Machine-learning estimates, not calculations

Compound  Functional  Remark  Work of separation [J/m²]
Nb₂C(100) [Pnma] grown on AlB₂(10-12) [P6/mmm]  surrogate r2SCAN+rVV10  -  3.66
V₃Ge(100) [Pm-3n] grown on SnO₂(100) [P4₂/mnm]  surrogate r2SCAN+rVV10  this method failed a lab check: work of separation  3.14